Output of a DFT surrogate for possibly hypothetical materials (not first-principles results)

We ran ML-r2SCAN on the (112) surface of ZnSi3As2 (space group I-4m2) and found that its ionization potential is 5.13 eV.
We ran ML-r2SCAN+rVV10 on Pr6RuBr10 (space group P-1) and found that its hole effective mass mh* is 2.86 mₑ.
When a substitutional Bi impurity at the S site (Bi_S) in monoclinic hafnium trisulfide (space group P2₁/m, No. 11) is calculated with ML-HSE06 (remark: further charges may be stable), the (0/+) level relative to the valence band maximum is 1.24 eV.
We ran ML-r2SCAN+rVV10 on TiS₂/single-layer GaTe and found that its ideal work of separation (unrelaxed) is 0.24 J/m2.
We ran ML-r2SCAN+U on monoclinic Zn₃Mo₂O₁₁Te (space group C2/m, No. 12) and found that its bulk modulus B0 is 91 GPa.
When SrMgPd2Ni2 (space group P-3m1) is calculated with ML-r2SCAN, the bulk modulus B0 is 87 GPa.
When Ta₁₅Al₁₀.₁Hf₇.₅O₆₇.₅ glass is calculated with ML-r2SCAN+rVV10 (remark: a learned potential made the glass), the volumetric mass density is 7.07 g cm⁻³.
When Cu on Y's site in YVO4 (space group P21/c) (in the growth that favours it most) is calculated with ML-r2SCAN with HSE06 band edges (remark: further charges may be stable), the defect formation energy at mid-gap is 1.60 eV.